Output of a DFT surrogate

Ca$_{16}$Zr$_{15}$RuO$_{48}$ (P$\bar{1}$), (111)-oriented surface by ML-r2SCAN+rVV10 → ionization potential 3.81 eV
SrZr$_{2}$O$_{5}$ (Pnma), (100)-oriented surface by ML-r²SCAN → ionization potential 5.12 eV
Ca$_{2}$GeSb$_{2}$ (P2$_{1}$/c), (11$\bar{1}$)-oriented surface by ML-r2SCAN+rVV10 → ionization potential 3.91 eV
Na$_{4}$CdMg$_{2}$Ge$_{2}$N$_{6}$ (P$\bar{1}$), (001)-oriented surface by ML-r²SCAN → ionization potential 2.74 eV
LiBiSe$_{2}$ (I4$_{1}$/amd), (110)-oriented surface by ML-r2SCAN+rVV10 → ionization potential 5.09 eV
yttrium oxide chloride (R$\bar{3}$m), (0001)-oriented surface by ML-r2SCAN+rVV10 → ionization potential 8.02 eV
GeNb$_{3}$O$_{6}$ (R$\bar{3}$), (0001)-oriented surface by ML-r2SCAN+U+rVV10 → ionization potential 5.08 eV
Ti2SiS4O2 (C2/m), (001) surface by ML-r²SCAN → ionization potential 6.52 eV
Mg$_{3}$SnF$_{2}$ (Pnma), (110)-oriented surface by ML-r²SCAN → ionization potential 3.76 eV
Sb$_{4}$P$_{5}$H$_{16}$Cl$_{2}$F$_{5}$ (Pnma), (001)-oriented surface by ML-r2SCAN+rVV10 → ionization potential 6.14 eV
ThAl$_{2}$Zn$_{2}$P$_{4}$N$_{12}$ (Cm), (010)-oriented surface by ML-r2SCAN+rVV10 → ionization potential 4.98 eV
Ge2SiSe4 (P21/c), (010) surface by ML-r²SCAN → ionization potential 5.60 eV
NaHfOBr$_{3}$ (Cmmm), (151)-oriented surface by ML-r²SCAN → ionization potential 7.06 eV
NaSr$_{2}$Al$_{3}$Ga$_{2}$Se$_{10}$ (I222), (010)-oriented surface by ML-r²SCAN → ionization potential 5.83 eV
scandium orthoniobate (I4$_{1}$md), (110)-oriented surface by ML-r²SCAN → ionization potential 7.75 eV
NbVO$_{5}$ (C2/c), (110)-oriented surface by ML-r2SCAN+rVV10 → ionization potential 8.92 eV
Ga$_{2}$SiS (I$\bar{4}$2d), (110)-oriented surface by ML-r²SCAN → ionization potential 5.36 eV
silver orthovanadate (Pnma), (011)-oriented surface by ML-r2SCAN+rVV10 → ionization potential 5.86 eV
Cs$_{4}$WS$_{5}$ (P2$_{1}$), (001)-oriented surface by ML-r2SCAN+rVV10 → ionization potential 3.41 eV
Ba2GeSe4 (R-3m), (0001) surface by ML-r2SCAN+rVV10 → ionization potential 4.43 eV
Na$_{6}$TeI$_{4}$ (R$\bar{3}$c), (11$\bar{2}$0)-oriented surface by ML-r2SCAN+rVV10 → ionization potential 4.56 eV
Li3MgAsO5 (P-1), (11-1) surface by ML-PBEsol → ionization potential 5.79 eV
MgSe$_{4}$ (P2$_{1}$/c), (001)-oriented surface by ML-r²SCAN → ionization potential 5.38 eV
MgAl2GeN4 (Pnc2), (100) surface by ML-r²SCAN → ionization potential 5.13 eV
ZnGaAl2HfN5 (P21), (10-1) surface by ML-r²SCAN → ionization potential 5.16 eV
Ga3S5 (Pnnm), (301) surface by ML-r²SCAN → ionization potential 6.16 eV
CsVSeS2 (P-1), (001) surface by ML-r²SCAN → ionization potential 4.71 eV
Mg3As2 (P-3m1), (10-11) surface by ML-r²SCAN → ionization potential 4.00 eV
Mn2P2S7 (C2), (101) surface by ML-r²SCAN → ionization potential 5.89 eV
NbTeOF$_{7}$ (Pnma), (100)-oriented surface by ML-r2SCAN+rVV10 → ionization potential 9.53 eV
Rb4Ta3NbO8F8 (P-1), (10-1) surface by ML-r²SCAN → ionization potential 5.35 eV